Estimates only: a machine-learned model predicted what each named method would give, and no value below is a calculation or measurement. Some random noise has been added.

Estimated interfacial segregation energy (energy at the preferred interface site, taking the semiconductor interior as zero) for the Li_i defect at the buried interface of ZrH-covered Si (110) (remark: an idealized interface) (ML-estimated r2SCAN): -0.3 eV.
[ML-estimated r²SCAN+rVV10] The impurity-modified work of separation for the Cd (0001)/HfC (001) stack with 6.5 atoms/nm² of C between the layers (remark: this method has passed no lab check, and failed one on pairs that react) is about 1.8 J m-2.
Turning to a bromine–selenium defect pair (Br_N–Se_N) in beta-trisilicon tetranitride, the ML-estimated HSE06 pair binding energy (positive if bound) for neutral pair from neutral constituents amounts to about 0.5 eV.
Evaluating the segregation energy (best interface site versus semiconductor bulk, negative values favour pile-up) for the Ni_i defect at the interface of Ti on Si (001) (remark: an idealized interface) with ML-estimated r2SCAN gives -1.69 eV.
